A fitted model's guesses for possibly hypothetical materials (not calculations).

We ran ML-r²SCAN on a (310)-oriented intermetallic Pa3RhPd2 surface in #12 and found that its E_surf is 1.44 J m-2.
When the (11-20) surface of Mn2Cr2CuAu in R-3m is calculated with ML-r²SCAN, the E_surf is 1.62 J m-2.
We ran ML-r²SCAN on a (211)-oriented ordered Ta0.5Nb0.5 surface in #131 and found that its E_surf is 2.47 J m-2.
When the (110) facet of Ni3P (nickel phosphide) in #217 is calculated with ML-r²SCAN, the E_surf is 1.60 J m-2.
We ran ML-r²SCAN on the (01-12) surface of Ga32Fe16TeSe3 in R-3m and found that its E_surf is 0.91 J m-2.
When the (11-2) facet of Sr2NiMoO6 (strontium nickel molybdenum oxide) in #14 is calculated with ML-r2SCAN+rVV10, the E_surf is 1.33 J m-2.
We ran ML-r²SCAN on a (010)-oriented intermetallic Rh3PtGa2 surface in #26 and found that its E_surf is 1.90 J m-2.
We ran ML-r²SCAN on the (011) surface of Sr3Mg4Pt4 in Immm and found that its E_surf is 0.83 J m-2.
We ran ML-r²SCAN on the (11-23) facet of NaAuTe (sodium gold telluride) in #194 and found that its E_surf is 0.25 J m-2.
We ran ML-r2SCAN+rVV10 on the (10-10) surface of TaMnRh3Ge in P63mc and found that its E_surf is 2.35 J m-2.
We ran ML-r²SCAN on the (101) facet of Bi2CrWO6 (bismuth chromium tungsten oxide) in #87 and found that its E_surf is 0.72 J m-2.
When the (201) facet of Ba4FeTaO8 (barium iron tantalum oxide) in #65 is calculated with ML-r²SCAN, the E_surf is 0.79 J m-2.
We ran ML-r²SCAN on a (100)-oriented CO32Si7Zn16 surface in #8 and found that its E_surf is 0.88 J m-2.
When a (010)-oriented Bi2CMg5 surface in #63 is calculated with ML-r²SCAN, the E_surf is 0.50 J m-2.
We ran ML-r2SCAN+rVV10 on the (10-14) facet of Li2ReCl6 (lithium rhenium chloride) in #148 and found that its E_surf is 0.24 J m-2.
When the (110) surface of Cu7Ga in C2/m is calculated with ML-r²SCAN, the E_surf is 1.62 J m-2.